Pmc21 ScAlN2(010) [wurtzite (10-10)] on Pnma CaSnO3(010) was studied in ML-r2SCAN+rVV10 (remark: this method failed a lab check), where its work of interfacial separation equals 2.79 J/m².

Within ML-r2SCAN+rVV10, a film of YB4(100) [P4/mbm] on Al2O3(0001) [R-3c], lattice match 2 (remark: this method failed a lab check) is found to have a work of interfacial separation of 2.10 J/m².

a film of NiSi(111) [Pnma] on Ba3W2O9(11-20) [R-3c] was studied in ML-r2SCAN+rVV10 (remark: this method failed a lab check), where its work of interfacial separation equals 0.93 J/m².

Cmc21 Zn2PN3(100) on F-43m GaAs(100), fit 2 was studied in ML-r2SCAN+rVV10 (remark: this method failed a lab check), where its work of interfacial separation equals 1.31 J/m².

F-43m BAs(110) on P63mc BeO(0001)A was studied in ML-r2SCAN+rVV10 (remark: this method failed a lab check), where its work of interfacial separation equals 1.18 J/m².

a film of Zn(0001) [P6_3/mmc] on TaP(001) [I4_1md] was studied in ML-r2SCAN+rVV10 (remark: this method failed a lab check), where its work of interfacial separation equals 3.44 J/m².

a film of CuTe(001) [Pmmn] on C(0001) [P6_3/mmc] was studied in ML-r2SCAN+rVV10 (remark: this method failed a lab check), where its work of interfacial separation equals 0.32 J/m².

Within ML-r2SCAN+rVV10, a film of IrGe(101) [Pnma] on YSi2(11-20) [P6/mmm] (remark: this method failed a lab check) is found to have a work of interfacial separation of 2.64 J/m².

a film of MgSc2S4(110) [Fd-3m] on ZnTe(110) [F-43m] was studied in ML-r2SCAN+rVV10 (remark: this method failed a lab check), where its work of interfacial separation equals 0.51 J/m².

a film of ZrH2(101) [I4/mmm] on GaN(110) [F-43m] was studied in ML-r2SCAN+rVV10 (remark: this method failed a lab check), where its work of interfacial separation equals 1.99 J/m².

a film of FePd(101) [P4/mmm] on Bi(01-12) [R-3m], lattice match 2 was studied in ML-r2SCAN+rVV10 (remark: this method failed a lab check), where its work of interfacial separation equals 1.72 J/m².

Within ML-r2SCAN+rVV10, a film of BaPd(010) [Cmcm] on BaPdS2(110) [Cmcm], lattice match 2 (remark: this method failed a lab check) is found to have a work of interfacial separation of 1.08 J/m².

Fm-3m RbBr(100) on R3m InSe(0001) was studied in ML-r2SCAN+rVV10 (remark: this method failed a lab check), where its work of interfacial separation equals 0.19 J/m².

a film of KAuO2(001) [Pmmm] on Zn2PN3(100) [Cmc2_1] was studied in ML-r2SCAN+rVV10 (remark: this method failed a lab check), where its work of interfacial separation equals 0.45 J/m².

Within ML-r2SCAN+rVV10, Pm-3m NbIr3(110) on Pnnm Bi2O2S(110) (remark: this method failed a lab check) is found to have a work of interfacial separation of 2.26 J/m².

Within ML-r2SCAN+rVV10, P63/mmc Pr(0001) on Im-3m Nb(110) (remark: this method failed a lab check) is found to have a work of interfacial separation of 2.76 J/m².